A fitted model's guesses for materials that may not exist (not first-principles results)

We ran ML-r2SCAN with HSE06's shift on 70.9La2O3·20.5HfO2·8.5ZrO2 glass (remark: a learned potential made the glass; this method failed a lab check) and found that its estimated E_Tauc is 5.03 eV.

When In5Te8 (C2/m, no. 12) is calculated with ML-r²SCAN, the electrical resistivity at 300 K is 168 uOhm cm.

When NpIF8 (P-1, no. 2) is calculated with ML-r2SCAN+rVV10, the estimated bandgap is 1.37 eV.

When LaNi2Al9 (P6/mmm, no. 191) is calculated with ML-r²SCAN, the estimated bandgap is 0.00 eV.

When a (111)-oriented surface of Hf4Mg5Sc4Nb3Co6 (I23, no. 197) is calculated with ML-r²SCAN, the work function Φ is 3.53 eV.

When Y4HfPd15 (P4/mmm) is calculated with ML-r²SCAN, the plasma frequency ωp is 3.95 eV.

When MgCr10O16 (R3m) (at 300 K) is calculated with ML-r²SCAN, the kL (no isotope scattering) is 27.9 W/m·K.

We ran ML-HSE06 + SOC on the InGaAs (In fraction 0.8125)/GaAsSb (Sb fraction 0.75) interface grown on Zn0.0625Cd0.9375Se(110) (remark: this method failed a lab check) and found that its VBM of In0.8125Ga0.1875As relative to GaAs0.25Sb0.75 is -0.52 eV.

We ran ML-r²SCAN on NaZr7N8 (Fm-3m, no. 225) and found that its B0 is 240 GPa.

We ran ML-r2SCAN+rVV10 on amorphous Zn63Se23Hf8B6 oxide (remark: a learned potential made the glass) and found that its E_form is -1.83 eV atom⁻¹.

We ran ML-r2SCAN+rVV10 on amorphous Ti73Ta15Al12 oxide (remark: a learned potential made the glass) and found that its E_form is -3.24 eV atom⁻¹.

When the (0001) surface of La3BiSn4O14 (R-3m) (from the bulk band edges) is calculated with ML-r²SCAN, the ionisation energy is 5.62 eV.

When amorphous Al0.5Si0.5O0.7N0.7 on monolayer WSe2 is calculated with ML-r2SCAN with hybrid band edges (remark: a learned potential made the glass; this method failed a lab check), the CBM of Al0.5Si0.5O0.7N0.7 relative to WSe2 is 1.37 eV.

When P4/nmm PbClF(001) on Im-3 IrP3(100) is calculated with ML-r2SCAN+rVV10 with HSE06 band edges, the VBM of PbClF relative to IrP3 is -3.02 eV.

When Rb2PtS2 (011) (Immm) on top of ScNiBi (110) (F-43m) is calculated with ML-r2SCAN+rVV10 with HSE06 band edges, the VBM of Rb2PtS2 relative to ScNiBi is -2.08 eV.

We ran ML-HSE on W on Ta's site in LuTaO4 (C2/c) (remark: further charges may be stable) and found that its trap level Et − Ev (0/-1) is 4.53 eV.

We ran ML-r²SCAN on CdCrAs2 (P4/mmm) and found that its plasma frequency ωp is 5.38 eV.

We ran ML-r²SCAN on CoBe on an amorphous HfO2 substrate (remark: a learned potential made the glass) and found that its ideal work of separation with unrelaxed surfaces is 3.10 J m-2.

When the β-Al1.25In0.5Ga0.25O3/β-AlIn0.25Ga0.75O3 interface grown on β-Al1.5Ga0.5O3(−201) is calculated with an ML model of a dielectric-dependent hybrid + SOC (remark: this method failed a lab check), the VBM of β-Al1.25In0.5Ga0.25O3 relative to β-AlIn0.25Ga0.75O3 is 0.19 eV.

We ran ML-r2SCAN with HSE06's shift on amorphous La52Al48 oxynitride with 35% N (remark: a learned potential made the glass; this method failed a lab check) and found that its estimated E_Tauc is 3.56 eV.

When 38Y2O3·45ZrO2·17.1Ta2O5 glass is calculated with ML-r2SCAN+rVV10 (remark: a learned potential made the glass), the Young's modulus (Y) is 120 GPa.

When amorphous La69Pb31 oxide is calculated with ML-r²SCAN (remark: a learned potential made the glass), the εs is 23.0.

When BaCaYAgHg2O6 (P2_1/m, no. 11) is calculated with ML-r2SCAN+rVV10, the estimated bandgap is 2.31 eV.

We ran ML-r²SCAN on a (102)-oriented surface of NbFeB (Pnma, no. 62) and found that its H adsorption energy (r2SCAN) is -1.08 eV.

We ran ML-r²SCAN on Ti58Al42 glass (remark: a learned potential made the glass) and found that its gravimetric density is 3.92 g/cm3.

We ran ML-r2SCAN with HSE06 band edges on Y3Ge5 on 3C-SiC(110) (remark: this method failed a lab check) and found that its n-type Schottky barrier height is 0.62 eV.

We ran ML-r2SCAN+rVV10 on P6/mmm YSi2(10-11) on P63/mmc Zr(0001) (remark: this method failed a lab check) and found that its ideal work of separation is 3.18 J m-2.

We ran ML-r²SCAN on Ba2Sr2TeSeO10 (Cc, no. 9) and found that its B0 is 76 GPa.

When V_Se in Sr4Te3Se (P2/c, no. 13) (defect formation energy minimized over growth conditions) is calculated with ML-r2SCAN+rVV10 with HSE06 band edges (remark: further charges may be stable), the defect formation enthalpy with the Fermi energy at midgap is -0.30 eV.

We ran ML-r²SCAN on Mo54Ni20Fe16Co10 glass (remark: a learned potential made the glass) and found that its E_form is 0.24 eV atom⁻¹.

We ran ML-BEEF-vdW, on RPBE's structures on a (310)-oriented surface of LaY3V4O16 (C222, no. 21) and found that its BEEF-vdW adsorption energy of OOH is 4.40 eV.

We ran ML-r2SCAN+rVV10 on TiN(001) on SnO2(101) (rutile structure) (remark: this method failed a lab check) and found that its ideal work of separation is 2.23 J m-2.